NiCo2Cu2 (space group I4/mmm) / ML-r²SCAN / net magnetization: 0.819 Bohr magnetons per atom
Mo5Au2 (space group I4/mmm) / ML-r²SCAN / C33: 321 GPa
SrPtGeMn (space group Cmcm) / ML-r²SCAN / color coordinate L*: 73.1
CsBaF3 (110) (space group Pm-3m) / ML-r²SCAN / estimated band gap energy at the crystal face: 5.98 eV